Estimates, from a fitted model

Recall: the ML-estimated lattice constant a of Cs6MgS4 (P63mc) is 13.1 Å.
> what's the room-temperature ML-estimated lattice parameter a of cubic ZnFe<sub>2</sub>Se<sub>4</sub> (Fd-3m)?
0.850 nm
The ML-estimated a-axis length of hexagonal RuAu<sub>3</sub> (space group P-6m2) is 2.712 Å.
Hint: Fe2Se3O12 (R-3c) has an ML-estimated a-axis lattice constant of 0.759 nm.